Crystal & Symmetry & System & Theory & Result \\
\hline
Nb$_5$Ga$_3$Cu$_2$Ni$_{70}$ & I-4 & - & ML-r²SCAN & electron spin polarisation at ε$_F$ -68 % \\
ordered Ge$_{0.4}$Sn$_{0.6}$ & R-3c & - & ML-r²SCAN+rVV10 & lowest plasmon frequency 14 eV \\
Sr$_6$Pd$_6$CuGa$_{16}$ & P4mm & - & ML-r²SCAN & absolute value of the spin polarization at E$_F$ 3 % \\
Ti$_2$AlCu$_2$B$_3$O$_{12}$ & C2/c & calculated at 300 K & ML-r²SCAN & lattice thermal diffusivity 2.6 mm²/s \\
ordered Mg$_{0.75}$Cd$_{0.25}$Sb & P2$_1$ & - & ML-r²SCAN+rVV10 & longitudinal sound velocity 3.7 km s⁻¹ \\
Al$_7$S$_{10}$ & R32 & - & ML-r²SCAN & estimated direct-gap volume deformation potential a$_V$ -1.6 eV \\
SrReF7 & P21/c & - & ML-r²SCAN+U shifted to the HSE06 gap & energy at which direct absorption first reaches 1 per micrometre 3.0 eV \\
SrLaZnGa & Amm2 & - & ML-r²SCAN & λ at the reflectance dip 614 nm \\
SrCuScTe$_2$Se & Cmcm & - & ML-r²SCAN+rVV10 & ratio of bulk modulus to shear modulus 1.6 \\
Pd$_3$GaBi$_2$ & Cmc2$_1$ & - & ML-r²SCAN & minimum Drude plasma frequency over polarization directions 3.1 eV \\
SrZnOTe & P6$_3$mc & Ga dopant on a Zn site (Ga$_{\mathrm{Zn}}$) & ML-r²SCAN, against HSE06's band edges & ionization energy of the deepest defect level, measured from the nearer band edge 0.8 eV \\
BaMgAlSn$_2$ & I-4m2 & - & ML-r²SCAN & cohesive energy E$_c$ including the spin-orbit interaction 3.1 eV per atom \\